## TaVAgMoRh in Cmmm, #65
ML-r2SCAN results
free-carrier plasma frequency: 3.64 eV